Surrogate-model predictions

When F<sub>O</sub>-Ga<sub>O</sub> in baddeleyite (zirconia) is calculated with ML-estimated hybrid DFT (HSE06), the binding energy of the complex ((F<sub>O</sub>-Ga<sub>O</sub>)<sup>••••••</sup> formed from F<sub>O</sub><sup>•</sup> + Ga<sub>O</sub><sup>•••••</sup>, energy cost of separating the pair) is -0.53 eV.

We ran surrogate hybrid DFT (HSE06) on interstitial Cl next to interstitial Li in diamond-cubic Ge [Fd-3m] and found that its binding energy of the complex (Fermi energy at the valence band edge, energy cost of separating the pair) is 0.03 eV.

When Ti<sub>Hf</sub>-Na<sub>i</sub> in HfZrO<sub>4</sub> (HZO) [#7] (compositionally ordered alloy) is calculated with surrogate hybrid DFT (HSE06), the binding energy of the complex ((Ti<sub>Hf</sub>-Na<sub>i</sub>)<sup>•</sup> formed from Ti<sub>Hf</sub><sup>×</sup> + Na<sub>i</sub><sup>•</sup>, energy cost of separating the pair) is 0.35 eV.

When C<sub>i</sub>-K<sub>i</sub> in MgO (magnesium oxide) is calculated with ML-hybrid DFT (HSE06), the binding energy of the complex ((C<sub>i</sub>-K<sub>i</sub>)<sup>×</sup> formed from C<sub>i</sub>′ + K<sub>i</sub><sup>•</sup>, energy cost of separating the pair) is 0.82 eV.

We ran surrogate hybrid DFT (HSE06) on Cl on O's site next to interstitial O in hexagonal La2O3 [P-3m1] (remark: shallow levels aren't counted) and found that its (4+/3+) transition level above the valence band is 0.12 eV.

We ran estimated hybrid DFT (HSE06) on Si<sub>B</sub>-W<sub>B</sub> in c-boron nitride and found that its binding energy of the complex ((Si<sub>B</sub>-W<sub>B</sub>)<sup>••••</sup> formed from Si<sub>B</sub><sup>•</sup> + W<sub>B</sub><sup>•••</sup>, energy cost of separating the pair) is -2.16 eV.

When Be<sub>Si</sub>-V<sub>Ge</sub> in zinc-blende SiGe [#216] (compositionally ordered alloy) is calculated with ML-predicted hybrid DFT (HSE06), the binding energy of the complex (Fermi energy at mid-gap, energy cost of separating the pair) is 0.56 eV.

We ran ML-estimated DFT (r2SCAN) on migration of the N interstitial in bixbyite yttrium oxide (3+ charge state) and found that its migration barrier is 0.99 eV.

When Ti<sub>Al</sub>-Cr<sub>i</sub> in AlN (aluminum nitride) is calculated with ML-estimated hybrid DFT (HSE06), the binding energy of the complex ((Ti<sub>Al</sub>-Cr<sub>i</sub>)<sup>•••</sup> formed from Ti<sub>Al</sub><sup>•</sup> + Cr<sub>i</sub><sup>••</sup>, energy cost of separating the pair) is -1.07 eV.

When Ti<sub>Al</sub>-Y<sub>Al</sub> in rhombohedral lanthanum aluminate is calculated with ML-estimated hybrid DFT (HSE06), the binding energy of the complex (neutral pair from neutral constituents, energy cost of separating the pair) is 0.06 eV.

When Re<sub>Ga</sub>-Li<sub>i</sub> in beta-gallium oxide is calculated with surrogate hybrid DFT (HSE06) (remark: shallow levels aren't counted), the (2+/1+) double donor level above the valence band is 3.13 eV.

When N migration by the interstitial mechanism in Co [P63/mmc] (hcp) is calculated with surrogate DFT (r2SCAN), the migration barrier is 1.2 eV.

We ran surrogate hybrid DFT (HSE06) on Cl on Si's site next to interstitial Ni in diamond cubic Si [Fd-3m] (remark: shallow levels aren't counted) and found that its (2+/1+) double donor level above the valence band is 0.4 eV.

When Te on S's site next to interstitial F in 2H-MoS2 [P63/mmc] is calculated with ML-estimated hybrid DFT (HSE06) (remark: shallow levels aren't counted), the (0/1−) acceptor level below the conduction band is 1.3 eV.

When migration of the vanadium interstitial in rutile tin dioxide (2+ charge state) is calculated with ML-predicted hybrid DFT (HSE06), the migration barrier is 0.99 eV.

We ran estimated hybrid DFT (HSE06) on Mg<sub>Ga</sub>-W<sub>In</sub> in InGaZnO<sub>4</sub> (IGZO) [#10] (compositionally ordered alloy) (remark: shallow levels aren't counted) and found that its (1+/0) donor level above the valence band is 2.92 eV.

We ran surrogate hybrid DFT (HSE06) on B on Zn's site next to C on Te's site in ZnTe [F-43m] and found that its binding energy of the complex ((B<sub>Zn</sub>-C<sub>Te</sub>)<sup>•</sup> formed from B<sub>Zn</sub><sup>•</sup> + C<sub>Te</sub><sup>×</sup>, energy cost of separating the pair) is 0.17 eV.

We ran estimated hybrid DFT (HSE06) on Li<sub>Al</sub>-Y<sub>Al</sub> in sapphire (alumina) (remark: shallow levels aren't counted) and found that its (1+/0) donor level above the valence band is 0.83 eV.

When Be on Ca's site next to interstitial F in CaF2 [Fm-3m] is calculated with ML-predicted hybrid DFT (HSE06) (remark: shallow levels aren't counted), the (1−/3−) transition level above the valence band is 9.21 eV.

We ran ML-predicted hybrid DFT (HSE06) on Ge<sub>In</sub>-V<sub>As</sub> in CuAu-I ordered GaInAs<sub>2</sub> [#115] (compositionally ordered alloy) and found that its binding energy of the complex ((Ge<sub>In</sub>-V<sub>As</sub>)<sup>••</sup> formed from Ge<sub>In</sub><sup>•</sup> + V<sub>As</sub><sup>•</sup>, energy cost of separating the pair) is -0.33 eV.

We ran estimated hybrid DFT (HSE06) on Ag<sub>C</sub>-V<sub>C</sub> in diamond (carbon) (remark: shallow levels aren't counted) and found that its (1−/2−) double acceptor level above the valence band is 3.33 eV.

When C<sub>N</sub>-I<sub>N</sub> in GaN (gallium nitride) is calculated with ML-estimated hybrid DFT (HSE06) (remark: shallow levels aren't counted), the (2+/1+) double donor level above the valence band is 0.18 eV.

We ran ML-predicted hybrid DFT (HSE06) on Hf<sub>Zn</sub>-Hf<sub>Zn</sub> in ZnO (zinc oxide) and found that its binding energy of the complex ((Hf<sub>Zn</sub>-Hf<sub>Zn</sub>)<sup>•••</sup> formed from Hf<sub>Zn</sub><sup>••</sup> + Hf<sub>Zn</sub><sup>••</sup> + e⁻, energy cost of separating the pair) is -1.15 eV.

When Pd migration by the vacancy mechanism in CoSi2 [Fm-3m] (fluorite-type, on Si's site, paired with a vacancy of Si) is calculated with ML-estimated DFT (r2SCAN), the migration barrier is 1.83 eV.

When K<sub>Hf</sub>-V<sub>Hf</sub> in monoclinic hafnium oxide is calculated with surrogate hybrid DFT (HSE06) (remark: shallow levels aren't counted), the (3−/5−) transition level below the conduction band is 3.09 eV.

When a complex of vanadium at the Si position and Zn at the C position in 4H-silicon carbide [#186] is calculated with ML-hybrid DFT (HSE06), the binding energy of the complex ((vanadium<sub>Si</sub>-Zn<sub>C</sub>)′ formed from vanadium<sub>Si</sub><sup>×</sup> + Zn<sub>C</sub>′, energy cost of separating the pair) is 1.7 eV.

When Se<sub>As</sub>-Zr<sub>Ga</sub> in GaAs (gallium arsenide) is calculated with estimated hybrid DFT (HSE06), the binding energy of the complex ((Se<sub>As</sub>-Zr<sub>Ga</sub>)<sup>×</sup> formed from Se<sub>As</sub><sup>•</sup> + Zr<sub>Ga</sub><sup>•</sup> + 2 e⁻, energy cost of separating the pair) is 0.17 eV.

When migration of the C interstitial in cuprite cuprous oxide (2+ charge state) is calculated with ML-estimated hybrid DFT (HSE06), the migration barrier is 1.14 eV.

When In-vacancy-assisted migration of In-site Cd in bixbyite indium oxide (4- charge state) is calculated with ML-estimated hybrid DFT (HSE06), the migration barrier is 2.08 eV.

When Al<sub>Zn</sub>-Re<sub>Zn</sub> in ZnSe (zinc selenide) is calculated with ML-estimated hybrid DFT (HSE06) (remark: shallow levels aren't counted), the (2+/1+) double donor level above the valence band is 1.34 eV.

When O on N's site next to interstitial Cr in Si2N2O [Cmc21] is calculated with ML-predicted hybrid DFT (HSE06) (remark: shallow levels aren't counted), the (2+/1+) double donor level above the valence band is 1.85 eV.

We ran ML-hybrid DFT (HSE06) on Cl on O's site next to Ti on Ge's site in alpha-quartz GeO2 [P3121] and found that its binding energy of the complex ((Cl<sub>O</sub>-Ti<sub>Ge</sub>)<sup>×</sup> formed from Cl<sub>O</sub><sup>×</sup> + Ti<sub>Ge</sub><sup>×</sup>, energy cost of separating the pair) is 0.25 eV.